Surrogate-model predictions

| Formula | Theory | Remark | Work of separation [J m-2] |
|---|---|---|---|
| BaAg2(011) (Imma) on top of TmTl(111) (Pm-3m) | ML-r2SCAN+rVV10 | - | 1.4 |
| Fm-3m NbC(100) on Pmn21 Cu2CdGeS4(010) | ML-r2SCAN+rVV10 | this method failed a lab check: work of separation | 0.9 |
| CuAl(10-1) (C2/m) on top of RuAl2(001) (Fddd) | ML-r2SCAN+rVV10 | this method failed a lab check: work of separation | 2.9 |
| Ba2SnO4(001) (I4/mmm) on top of GaSb(110) (F-43m) | ML-r2SCAN+rVV10 | - | 0.3 |
| Al(111) (Fm-3m) on top of YCu5(10-10) (P6/mmm) | ML-r2SCAN+rVV10 | - | 2.4 |
| Sc2C(01-11) (P-3m1) on top of FeB(110) (Pnma) | ML-r2SCAN+rVV10 | - | 3.7 |
| Pd(111)/MoC(10−11) | ML-r2SCAN+rVV10 | this method has passed no lab check, and failed one on pairs that react | 4.1 |
| Cs(100) (Im-3m) on top of KMgF3(100) (Pm-3m) | ML-r2SCAN+rVV10 | this method failed a lab check: work of separation | 0.2 |
| Pm-3m ScPt3(111) on C2/m TaTe2(20-1) | ML-r2SCAN+rVV10 | - | 1.5 |
| Pd3B(001) (Pnma) on top of Ge2ON2(110) (Cmc2_1) | ML-r2SCAN+rVV10 | this method failed a lab check: work of separation | 2 |
| P21/c Pd7Se2(001) on P21/m ZrS3(001) | ML-r2SCAN+rVV10 | this method failed a lab check: work of separation | 0.7 |
| Ga(100) (Cmce) on top of LaNi2(111) (Fd-3m) | ML-r2SCAN+rVV10 | - | 2.3 |
| CuPN2(110) (I-42d) on top of Ba2TiO4(001) (P2_1/c) | ML-r2SCAN+rVV10 | - | 1.4 |
| Cmcm Zr3AlN(021) on P-421m BaS3(001) | ML-r2SCAN+rVV10 | this method failed a lab check: work of separation | 3.4 |
| RbAlF4(100) (P4/mbm) on top of Ca2Sn(100) (Pnma) | ML-r2SCAN+rVV10 | - | 0.7 |
| TiSb2(110) (I4/mcm) on top of Ir2P(110) (Fm-3m) | ML-r2SCAN+rVV10 | - | 2.7 |
| I41md TaP(103) on P63/mmc VP(10-10) | ML-r2SCAN+rVV10 | - | 1.8 |
| SrNb2O6(010) (P2_1/c) on top of BN(110) (F-43m) | ML-r2SCAN+rVV10 | - | 1.3 |
| Mg2NF(001) (I4_1/amd) on top of PbZrO3(001) (Pbam) | ML-r2SCAN+rVV10 | - | 2.6 |
| Fm-3m Cu(100) on I-42d AgGaSe2(101) | ML-r2SCAN+rVV10 | this method failed a lab check: work of separation | 1.5 |
| Sr(111)/SnO2(110) | ML-r2SCAN+rVV10 | this method failed a lab check: a work of adhesion's change between two substrates | 2.5 |
| Nb(110) (Im-3m) on top of WTe2(001) (Pmn2_1) | ML-r2SCAN+rVV10 | - | 1.7 |
| LaCuOSe(101) (P4/nmm) on top of CaMg2Sb2(0001) (P-3m1) | ML-r2SCAN+rVV10 | - | 0.9 |
| TiB2(10-11) (P6/mmm) on top of NdS(100) (Fm-3m) | ML-r2SCAN+rVV10 | - | 1.9 |
| NaYS2(0001) (R-3m) on top of BAs(111)A (F-43m) | ML-r2SCAN+rVV10 | - | 0.3 |
| Tl(0001)/Sc-terminated ScB2(0001) | ML-r2SCAN+rVV10 | this method has passed no lab check, and failed one on pairs that react | 1.8 |
| CoPt(001) (P4/mmm) on top of AuI(001) (P4_2/ncm) | ML-r2SCAN+rVV10 | this method failed a lab check: work of separation | 0.9 |
| P-3m1 MgI2(01-11) on Fd-3m MgSc2S4(110) | ML-r2SCAN+rVV10 | - | 0.5 |
| PtTe(0001) (R-3m) on top of LaBi(100) (Fm-3m) | ML-r2SCAN+rVV10 | - | 0.8 |
| TbZn(110) (Pm-3m) on top of InF3(01-12) (R-3c) | ML-r2SCAN+rVV10 | this method failed a lab check: work of separation | 3 |
| Ti3SiC2(0001) (P6_3/mmc) on top of ZnGeN2(100) (Pna2_1) | ML-r2SCAN+rVV10 | this method failed a lab check: work of separation | 4.2 |
| TaRu(101) (P4/mmm) on top of YMg(110) (Pm-3m) | ML-r2SCAN+rVV10 | - | 3.2 |